silver subfluoride (10-10) [P-3m1] contact on bismuth vanadate (010) [C2/c]
functional: ML-r2SCAN+rVV10 with HSE06 band edges
remark: this method failed a lab check
electron barrier: 0.68 eV

a-(TiO2)0.895(B2O3)0.105
functional: ML-r2SCAN+rVV10
remark: a learned potential made the glass
density: 3.60 g/cm³

KHfZrN3 (#63)
functional: ML-DFT (r2SCAN)
mean electron effective mass: 0.48 m_e

In0.25Al0.125Ga0.625N/Ga0.9375In0.0625N heterojunction on a (0001) AlN substrate
functional: ML-HSE06+SOC
remark: this method failed a lab check
electron barrier from the first layer into the second: 0.39 eV

TaMo2Te4Se2 (P-1)
functional: ML-hybrid DFT (HSE06)
estimated band gap: 0.00 eV

niobium-germanium/aluminum antimonide (110)
functional: ML-r2SCAN with HSE06 band edges
remark: this method failed a lab check
electron barrier: 0.87 eV

amorphous SiO2/HfO2 interface modified by an oxide layer of 75 at.% B and 25 at.% Li on a cation basis
functional: ML-DFT (r2SCAN)
remark: a learned potential made the glass; this method failed a lab check; the HfO2 is largely crystalline
threshold shift: -0.582 V

Rb2CdSiS4 (I-42m), (103) surface
functional: ML-r2SCAN+rVV10
ionization energy: 4.46 eV

CoPt(111) slab (#51)
functional: ML-DFT (r2SCAN)
work function: 4.88 eV

Y3Hf3PaO13 (#146)
functional: ML-hybrid DFT (HSE06)
estimated band gap: 5.18 eV

C12H22AuN4O6 (#2)
functional: ML-r2SCAN+rVV10
shear modulus: 6.3 GPa

CuAlBrCl3 (#1)
functional: ML-r2SCAN+rVV10
remark: without LO-TO splitting
highest zone-center phonon frequency: 488 cm-1

Mg2BeTeS2 (#36)
functional: ML-r2SCAN+rVV10
mean lattice thermal conductivity with one isotope of each element at 300 K by the Boltzmann equation in r2SCAN: 11.8 W/(m K)

Li4Fe3Pt3F16 (#82)
functional: ML-r2SCAN+U
bulk modulus: 61 GPa

N4C (Cm), N and C on each other's sites, charge: 0
functional: ML-DFT (r2SCAN)
energy to exchange two nearby atoms: 0.56 eV

largely disordered HfY on top of zirconia
functional: ML-DFT (r2SCAN)
remark: a learned potential made the glass; this method failed a lab check
effective work function: 3.52 eV

BaCuAuO4 (#12)
functional: ML-DFT (r2SCAN)
shear modulus: 20.2 GPa

Nb3Os/gallium nitride (10-10)
functional: ML-DFT (r2SCAN)
interface energy: 1.34 J/m²

protactinium nitride (100) [Fm-3m] contact on zirconium silicate (110) [I41/amd]
functional: ML-r2SCAN+rVV10 with HSE06 band edges
remark: this method failed a lab check
electron barrier: 1.12 eV

silicon nitride (10-10) [P63/m]/Ba2ZrO4 (001) [I4/mmm] stack
functional: ML-r2SCAN+rVV10
remark: this method failed a lab check
work of separation: 2.23 J/m²

silver (100) [Fm-3m] contact on aluminum antimonide (111)B [F-43m], lattice match 2
functional: ML-r2SCAN+rVV10 with HSE06 band edges
remark: this method failed a lab check
electron barrier: 1.08 eV

Ba3Li2Te3P6O25 (#215)
functional: ML-DFT (r2SCAN)
mean electron effective mass: 3.7 m_e

a-Si0.72Y0.28O0.252N1.072
functional: ML-r2SCAN with HSE06's shift
remark: a learned potential made the glass; this method failed a lab check
estimated Tauc gap: 4.15 eV

ML gallium telluride in contact with cadmium (10-10)
functional: ML-r2SCAN+rVV10 with HSE06 band edges
remark: this method failed a lab check
electron barrier: 0.53 eV

CoRu3 (P-6m2), (0001) surface
functional: ML-RPBE
adsorption energy of CO by RPBE: -1.59 eV

cesium nickel bromide(10-10) slab (#194), from the bulk band edges
functional: ML-hybrid DFT (HSE06)
ionization energy: 6.23 eV

ML palladium diselenide in contact with iridium (110)
functional: ML-r2SCAN+rVV10 with HSE06 band edges
remark: this method failed a lab check
electron barrier: 1.04 eV

MoSr4Pt5 (#123)
functional: ML-DFT (r2SCAN)
bulk modulus: 80 GPa

Ta32Ge15B (#8)
functional: ML-DFT (PBEsol)
formation energy: -0.40 eV/atom

amorphous Sc37Zn31Cu18Zr14 oxide
functional: ML-DFT (r2SCAN)
remark: a learned potential made the glass
static dielectric constant: 18.5

Mg2NBr (#33), Cu_Mg center
functional: an ML model of the study of a defect (r2SCAN, against HSE06's band edges)
remark: further charges may be stable
defect's formation energy in mid-gap, under the growth that favours it: 2.20 eV

crystalline Mo3Si on amorphous HfO2
functional: ML-DFT (r2SCAN)
remark: a learned potential made the glass
unrelaxed work of separation: 2.25 J/m²